K4La3NpS8(01-18) surface (space group R-3m), from the bulk band edges
functional: ML-HSE06 hybrid DFT
ionization potential (IP): 4.19 eV

Cs8HfMo6O24(010) surface (space group C2/m), from the bulk band edges
functional: ML-HSE06 hybrid DFT
ionization potential (IP): 7.44 eV

AgCuSe4Y2(0001) surface (space group P-6m2), from the bulk band edges
functional: ML-r²SCAN+rVV10
ionization potential (IP): 4.82 eV

Hf3SnO8 (space group Cmmm), (151) surface, from the bulk band edges
functional: ML-r2SCAN meta-GGA
ionization potential (IP): 7.56 eV

B4CsO6(10-11) surface (space group P-3), from the bulk band edges
functional: ML-HSE06 hybrid DFT
ionization potential (IP): 6.36 eV

AgGa2LiO4(10-10) surface (space group P6_3/mmc), from the bulk band edges
functional: ML-r2SCAN meta-GGA
ionization potential (IP): 5.89 eV

Co2O8P2Zr(0001) surface (space group R-3), from the bulk band edges
functional: ML-r²SCAN+U
ionization potential (IP): 6.46 eV

Co6O7(100) surface (space group C2/m), from the bulk band edges
functional: ML-r²SCAN+U
ionization potential (IP): 5.09 eV